Predictions of a model fitted to DFT for real and hypothetical materials (not calculations):

a-Al-Ge-Zr-O (cation ratio Al:Ge:Zr = 40:37:23) by ML-r2SCAN+rVV10 (remark: a learned potential made the glass) -> formation energy per atom (E_form) -2.73 eV atom⁻¹
a-Ge-Al-In-O (cation ratio Ge:Al:In = 38:32:30) by ML-r2SCAN+rVV10 (remark: a learned potential made the glass) -> formation energy per atom (E_form) -2.19 eV atom⁻¹
amorphous Co80B8Nb12 by ML-DFT (r2SCAN) (remark: a learned potential made the glass) -> formation energy per atom (E_form) 0.07 eV atom⁻¹
amorphous germanium-silicon-tellurium (36 at.% Ge, 8 at.% Si and 56 at.% Te) by ML-r2SCAN+rVV10 (remark: a learned potential made the glass) -> formation energy per atom (E_form) 0.05 eV atom⁻¹
amorphous arsenic-antimony-selenium (46 at.% As, 23 at.% Sb and 31 at.% Se) by ML-r2SCAN+rVV10 (remark: a learned potential made the glass) -> formation energy per atom (E_form) 0.01 eV atom⁻¹
amorphous Fe84B11C5 by ML-DFT (r2SCAN) (remark: a learned potential made the glass) -> formation energy per atom (E_form) 0.11 eV atom⁻¹
a-Ti-Mg-La-O (cation ratio Ti:Mg:La = 51:31:18) by ML-r2SCAN+rVV10 (remark: a learned potential made the glass) -> formation energy per atom (E_form) -3.35 eV atom⁻¹
a-Si-P-B-O (cation ratio Si:P:B = 63:21:16) by ML-r2SCAN+rVV10 (remark: a learned potential made the glass) -> formation energy per atom (E_form) -2.74 eV atom⁻¹